Surrogate-model predictions

- I-43d Cu15Si4(100) on Pnnm OsSb2(101): ML-r2SCAN+rVV10 (remark: this method failed a lab check: work of separation) ideal work of separation (W_sep) 2.3 J/m^2
- hexagonal WSe₂(0001) on top of rhombohedral BaTiF₆(11-20): ML-r2SCAN+rVV10 ideal work of separation (W_sep) 0.2 J/m^2
- cubic BAs(110) on top of orthorhombic P₂O₅(100): ML-r2SCAN+rVV10 ideal work of separation (W_sep) 0.5 J/m^2
- hexagonal Ti(0001) on top of cubic RbI(110): ML-r2SCAN+rVV10 (remark: this method failed a lab check: work of separation) ideal work of separation (W_sep) 0.6 J/m^2